Surrogate-model predictions

{"formula": "bulk 2H-WS2", "case": "nearest-neighbor pair of tantalum in place of one tungsten atom and germanium replacing a tungsten atom", "xc": "ML-estimated HSE06", "remark": "shallow levels aren't counted", "-2/-3 level relative to the VBM [eV]": 1.19}
{"formula": "4H-SiC", "case": "one In atom in place of a host Si atom as a nearest neighbour of Mg occupying one C site", "xc": "surrogate HSE06", "remark": "shallow levels aren't counted", "0/-1 charge-state transition energy above the VBM [eV]": 1.55}
{"formula": "bixbyite In2O3", "case": "Ga_O-Hf_In complex", "xc": "ML-estimated HSE06", "remark": "shallow levels aren't counted", "transition level above valence band (+1/0) [eV]": 1.8}
{"formula": "monoclinic HfO2", "sg": "P21/c", "case": "nearest-neighbour configuration of the P_Hf substitutional defect and Mg at a site normally held by Hf", "xc": "ML-estimated HSE06", "remark": "shallow levels aren't counted", "ε(+1/-1) referenced to the valence band edge [eV]": 1.33}